These notes report only estimates from a machine-learned model of what the named methods would give, not calculations or measurements. Some random noise has been added.

Result for Na at an interstitial site neighboring Nb at an interstitial site in cubic AsGa, ML-estimated HSE06 level, binding energy (positive if they attract) (between neutral defects): about 1.1 eV.
Method: ML-estimated HSE06; property: binding energy (positive if they attract) (between neutral defects); structure: a complex of F-site N and F-site Sb in CaF2 (calcium fluoride) (No. 225); value: about 4.53 eV.
The binding energy (positive if they attract) (between neutral defects) that ML-estimated HSE06 assigns to W at the Si position neighboring Ni at the Si position (W_Si–Ni_Si) in 4H-silicon carbide is 1.2 eV.
The short answer is that the ML-estimated HSE06 binding energy of the complex for neutral defects (positive if bound) for a Sb substitutional on N neighboring a Re substitutional on Si in β-Si3N4 (P6_3/m) is 2.37 eV.
For H on Sb's site next to interstitial Au in zinc-blende GaSb (F-43m), ML-estimated HSE06 gives the binding energy (energy cost of separating the pair) for neutral defects as about 2.2 eV.
Our ML-estimated HSE06 estimate of the binding energy (positive if they attract) (between neutral defects) for C on O's site next to Te on O's site in MgO (Fm-3m) is 0.68 eV.
As for the complex formed by antimony substituting for oxygen and vanadium substituting for titanium in anatase TiO₂, the binding energy for neutral pair from neutral constituents (isolated defects minus complex) with ML-estimated HSE06 comes out at 1.8 eV.
Within ML-estimated HSE06, the binding energy of the complex (energy released on pairing) for neutral defects for Pt(i)-Pd(Si) in 4H-SiC comes to about 4.0 eV.
Modelling a vacancy of Si next to Fe on Si's site in beta-Si3N4 (P63/m) with ML-estimated HSE06, one finds that the pair binding energy (isolated defects minus complex) for neutral defects is 2.7 eV.
Based on ML-estimated HSE06, the complex binding energy for neutral pair from neutral constituents (energy cost of separating the pair) for C on Te's site next to Nb on Zn's site in ZnTe (F-43m) is estimated at 3.4 eV.
In ML-estimated HSE06, the pairing energy for neutral defects (energy released on pairing) associated with an Al interstitial adjacent to a Nb interstitial (Al_i–Nb_i) in cuprite (cuprous oxide) is 2.0 eV.
What does ML-estimated HSE06 give for the binding energy Eb for neutral pair from neutral constituents (> 0 is attractive) of the Li_{i}-Bi_{S} complex in 2H-MoS2? 0.7 eV.
